Approximate values: calculated results with some random noise added.

The trap level E_t − E_v (+/-) for the S_P–N_P center in GaP (remark: the host may rearrange around N_P–S_P(-1)), according to approximate r²SCAN, is about 1.75 eV.
Approximate r²SCAN trap level E_t − E_v (+/0) for the La_Zr–F_O center in ordered Hf0.5Zr0.5O2 (No. 7, long-range-ordered alloy): about -0.26 eV.
In the case of a vanadium-on-Si substitution complexed with a P-on-C substitution in 4H-SiC, the trap level E_t − E_v (2+/+) from approximate r²SCAN is about 1.1 eV.
Density functional theory with approximate r²SCAN puts the trap level E_t − E_v (0/-) for the Sb_Si–Au_Si center in Si at 0.5 eV.
Modelling the C_i–Bi_Si center in Si (remark: the host may rearrange around Bi_Si–C_i(0)) with approximate HSE06, one finds that the trap level E_t − E_v (+/0) is 0.14 eV.
The value we adopt for the approximate HSE06 trap level E_t − E_v (2-/3-) of Mg on Zr's site next to Nb on Zr's site in monoclinic ZrO2 (P21/c) is about 4.4 eV.
With exchange and correlation described by approximate HSE06, the trap level E_t − E_v (2-/5-) for the Ta_Hf–Mg_Hf center in ferroelectric orthorhombic HfO2 (remark: some electrons of Mg_Hf–Ta_Hf(-5) may be the host's own; Mg_Hf–Ta_Hf(-5) may not be converged) is 6.18 eV.
For C on B's site next to interstitial H in BN (F-43m), the trap level E_t − E_v (+/0) expected from approximate PBE0 is 3.27 eV.
For O on As's site next to a vacancy of Al in zinc-blende AlAs (F-43m), the trap level E_t − E_v (+/0) at the approximate r²SCAN level of theory is -0.50 eV.
What does approximate HSE06 give for the trap level E_t − E_v (+/0) of the v_In–Zn_In center in cubic In2O3 (remark: the host may rearrange around Zn_In–v_In(+1); the host may rearrange around Zn_In–v_In(0))? 0.67 eV.
Approximate HSE06 | the H_i–F_O center in low quartz (SiO2) | trap level E_t − E_v (0/2-) | about 7.53 eV
With approximate HSE06, the trap level E_t − E_v (2+/+) for the O_i–H_i center in bixbyite In2O3 is about 0.48 eV.
We consider the N_O–Al_Sc center in cubic Sc2O3 (remark: the host may rearrange around Al_Sc–N_O(+3)), for which the approximate r²SCAN trap level E_t − E_v (3+/2+) is about 1.16 eV.
At the approximate r²SCAN level, the trap level E_t − E_v (+/-) for Li_i in m-HfO2 (remark: some electrons of Li_i(-1) may be the host's own) is 4.38 eV.
The table lists the approximate HSE06 trap level E_t − E_v (2+/0) for the O_As–O_As center in AlAs (remark: the host may rearrange around O_As–O_As(0)) as 0.20 eV.
